Estimates for ideal, clean interfaces

| Compound | Method | Remark | Interfacial work of separation [J/m2] |
|---|---|---|---|
| P-62m Pd2Si(11-21) on Fm-3m ThSe(100) | ML-r2SCAN+rVV10 | - | 2.03 |
| R-3m CdCN2(11-20) on P42/mnm TiO2(110) | ML-r2SCAN+rVV10 | - | 0.55 |
| HoRh (110) deposited on In2Ge2O7 (010) | ML-r2SCAN+rVV10 | this method failed a lab check: work of separation | 3 |
| ZrSiSe (001) deposited on MnAl (001) | ML-r2SCAN+rVV10 | - | 1.3 |
| Ti3InN (100) deposited on TaN (10-10) (P-62m) | ML-r2SCAN+rVV10 | - | 4.13 |
| P6/mmm ZrB2(10-11) on R-3m LiPb(10-11) | ML-r2SCAN+rVV10 | - | 1.6 |
| Fm-3m YSb(100) on Fm-3m ZrO2(111) | ML-r2SCAN+rVV10 | this method failed a lab check: work of separation | 0.87 |
| Ti5Se4 (100) deposited on Mo5Si3 (101) | ML-r2SCAN+rVV10 | - | 1.75 |
| Pd2Si (11-21) deposited on Ta4AlC3 (0001) | ML-r2SCAN+rVV10 | - | 4.01 |
| LaSn3 (111) deposited on FeNi (101) | ML-r2SCAN+rVV10 | - | 2.76 |
| tetragonal ZrO2 (001) deposited on SrMg2N2 (10-11) | ML-r2SCAN+rVV10 | - | 1.14 |
| LaZn (110) deposited on Sm (0001) | ML-r2SCAN+rVV10 | - | 1.93 |